# Output of a DFT surrogate for materials that may not exist (not calculations)

| Compound | Space group | Case | Theory | Remark | Ionisation energy [eV] |
|---|---|---|---|---|---|
| Ca3Mg8CrP8O32 | P-1, no. 2 | (01-1) facet | ML-DFT (r2SCAN) | - | 3.87 |
| SnSr2CS2 | P-3m1, no. 164 | (01-12) facet | ML-DFT (r2SCAN) | - | 3.75 |
| lithium niobium oxide Li7NbO6 | R3, no. 146 | (01-12) facet | ML-DFT (r2SCAN) | - | 4.85 |
| Ga2O3 | Pbcn | (110) surface | ML-DFT (r2SCAN) | - | 7.38 |
| Ca2SiSe4 | Pnma, no. 62 | (010) facet | ML-DFT (r2SCAN) | - | 5.21 |
| K2ZnO2 | Ibam | (120) surface | ML-r2SCAN+rVV10 | - | 2.63 |
| V2TaTiO9Cl | P4/n, no. 85 | (001) facet | ML-r2SCAN+U+rVV10 | - | 8.62 |
| Al2Te4O11 | P21/c, no. 14 | (001) facet | ML-DFT (r2SCAN) | - | 5.72 |
| Zn4Al8TiGe3N16 | I-42m, no. 121 | (102) facet | ML-DFT (r2SCAN) | - | 5.27 |
| C19H14NP | P-1 | (11-1) surface | ML-r2SCAN+rVV10 | - | 5.36 |
| samarium aluminum oxide Sm3AlO6 | R-3, no. 148 | (21-31) facet | ML-DFT (PBEsol) | 4f levels left out | 4.95 |
| Ba4Li2OF8 | P4/mmm, no. 123 | (102) facet | ML-DFT (r2SCAN) | - | 3.58 |
| strontium bismuth sulfide Sr7Bi2S10 | C2, no. 5 | (11-1) facet | ML-DFT (r2SCAN) | - | 4.70 |
| CdBaPH | R-3m, no. 166 | (0001) facet | ML-DFT (r2SCAN) | - | 3.94 |
| Mg2Mn3O8 | P4332 | (110) surface | ML-DFT (r2SCAN) | - | 6.67 |
| Y3TaO7 | Cmcm | (010) surface | ML-DFT (r2SCAN) | - | 5.94 |